A fitted model's guesses for possibly hypothetical materials:

ML-r2SCAN predicts that Rh3In2Mg (space group P4/mmm) has a compression modulus of 163 GPa. ML-r2SCAN predicts that Tl3Y2BiS6 (space group C2/m) has a static dielectric constant κ of 39.0. ML-r²SCAN with HSE06's shift predicts that a-Si15Te85 (remark: a learned potential made the glass; this method failed a lab check) has a predicted Tauc gap of 0.71 eV. ML-r2SCAN gives Pb2Sb2O7 (space group Cmc2_1) (temperature: 300) a directionally averaged lattice thermal conductivity κ_l at 300 K for a monoisotopic composition (Peierls–Boltzmann equation, r2SCAN) of 1.51 W/m·K. ML-r²SCAN+rVV10 gives Bi2SeS2 (space group Pnma) (temperature: 300) a directionally averaged lattice thermal conductivity κ_l at 300 K for a monoisotopic composition (Peierls–Boltzmann equation, r2SCAN) of 1.11 W/m·K. ML-r²SCAN+rVV10 with HSE06 band edges gives As on Se's site in Na2Se (space group Fm-3m) (remark: further charges may be stable) a (1+/0) level relative to the valence band maximum of 0.60 eV. ML-PBEsol with spin–orbit coupling gives Pd2ZrGe (space group Cmcm) a room-temperature resistivity of 51 micro-ohm cm. ML-r²SCAN+rVV10 gives monolayer PtSe2 on HfSiS a work of separation without relaxation of 0.30 J/m².